Surrogate-model predictions

| formula | space group | system | functional | result |
|---|---|---|---|---|
| ZrHfO4 | Pc, No. 7 | Ga on the Hf site adjacent to La on the Hf site, ordered alloy | ML-predicted HSE06 hybrid DFT | pair binding energy for Ga_Hf⁰ + La_Hf⁰ -> (Ga_Hf–La_Hf)⁰ (positive if bound) 1.11 eV |
| hexagonal GaN | - | As on the Ga site adjacent to Mg on the Ga site | ML-predicted HSE06 hybrid DFT | pair binding energy for p-type limit, E_F = E_v (positive if bound) 0.9 eV |
| monoclinic ZrO2 | P2_1/c, No. 14 | Mg on the Zr site adjacent to Zn on the Zr site | ML-estimated HSE06 hybrid DFT | pair binding energy for Mg_Zr⁰ + Zn_Zr²⁻ -> (Mg_Zr–Zn_Zr)²⁻ (positive if bound) 0.9 eV |
| hexagonal La2O3 | P-3m1, No. 164 | Mn on the La site adjacent to an interstitial Cr atom | surrogate HSE06 hybrid DFT | pair binding energy for Mn_La⁰ + Cr_i³⁺ -> (Mn_La–Cr_i)³⁺ (positive if bound) 1.06 eV |
| InGaZnO4 | P2/m | Al on Zn's site next to Mg on In's site, an ordered alloy | ML-estimated HSE06 hybrid DFT | pair binding energy for Al_Zn⁺ + Mg_In⁰ -> (Al_Zn–Mg_In)⁺ (positive if bound) 0.02 eV |
| Si2N2O | Cmc21 | Fe on Si's site next to Zn on Si's site | estimated HSE06 hybrid DFT | pair binding energy for Fe_Si⁻ + Zn_Si²⁻ -> (Fe_Si–Zn_Si)³⁻ (positive if bound) -1.23 eV |
| monoclinic Ga2O3 | - | S on the O site adjacent to an interstitial Fe atom | ML-estimated HSE06 hybrid DFT | pair binding energy for Fermi level at the host's own trapped hole's level (positive if bound) -1.68 eV |
| C-type Y2O3 | - | Be on the Y site adjacent to Ca on the Y site | estimated HSE06 hybrid DFT | pair binding energy for Be_Y⁺ + Ca_Y⁻ -> (Be_Y–Ca_Y)⁰ (positive if bound) 0.77 eV |
| alpha-quartz SiO2 | P3221 | As on O's site next to Ga on Si's site | ML-predicted HSE06 hybrid DFT | pair binding energy for As_O⁺ + Ga_Si⁻ -> (As_O–Ga_Si)⁰ (positive if bound) 2.24 eV |
| C-type Sc2O3 | - | Ca on the Sc site adjacent to an interstitial Ni atom | ML-predicted HSE06 hybrid DFT | pair binding energy for Ca_Sc⁻ + Ni_i⁰ -> (Ca_Sc–Ni_i)⁻ (positive if bound) 0.25 eV |
| zinc-blende ZnS | F-43m, No. 216 | Be on the Zn site adjacent to an interstitial H atom | ML-predicted HSE06 hybrid DFT | pair binding energy for neutral pair from neutral constituents (positive if bound) 0.37 eV |
| tungstenite (WS2) | P6_3/mmc, No. 194 | Al on the W site adjacent to Ca on the W site | surrogate HSE06 hybrid DFT | pair binding energy for Al_W⁻ + Ca_W⁻ -> (Al_W–Ca_W)²⁻ (positive if bound) 0.58 eV |